Estimates, from a fitted model

ML-estimated fundamental band gap [eV]:
V2Cu2.3Ni0.7O8 (vanadium copper nickel oxide) (P-1) = 1.86
Bi4Nb1.8Ta0.2O11 (bismuth niobium tantalum oxide) = 2.87
AgBiEuS3 = 1.21
Cu2BaTeO6 = 2.20
CoPS2O2 = 2.71
Hg0.97Zn0.03S = 1.39
Se2O3 = 3.82
Ag0.4Na0.6AsSe2 = 1.67
Cs4CaNd3Sb3S12 = 2.23
K2Nb4O11 (potassium niobium oxide) = 3.59
La3LuO6 (lanthanum lutetium oxide) = 5.21
K3Sb2I9 = 2.00
ErFe3Co4O12 (erbium iron cobalt oxide) = 1.13
CsSm0.99Er0.01MnSe3 = 1.88
Cu2Al2Ge0.8Sn0.2S6 = 2.27
Fm-3m Cs2ZrCl4H2 = 4.42
Li3Sn6BN10 = 2.07
K2CdO5N6S = 5.00
C2/m Sr2LaSbO6 = 4.07
CaCuS2 (calcium copper sulfide) = 1.41
PZn2AsO6 = 4.57
CsGaTeSe = 2.16
Cs3TeH = 3.06
Zn0.94Mg0.06P2 (zinc magnesium phosphide) = 2.04
CuAl0.9Ga0.1Br4 = 4.08
Ni0.8Mg0.2O = 3.91
Y5Sn2S9 (yttrium tin sulfide) = 1.86
Eu0.4Sr0.6HgGeS4 = 2.37
GdYbS3 (gadolinium ytterbium sulfide) (Pnma) = 1.72
In1.82Ga0.18Se3 = 1.84
CsK5Se3 = 2.27
BaCeB2O6 = 3.29